At the ML-r2SCAN meta-GGA level, MgMnB14 (Imma) shows a mean lattice thermal conductivity with one isotope of each element at 300 K by the Boltzmann equation in r2SCAN of 13.2 W/(m K).
At the ML-r²SCAN+rVV10 level, Sc₂PtICl₄ (P1̄) (at 300 K) shows an isotopically pure lattice thermal conductivity of 1.98 W/(m K).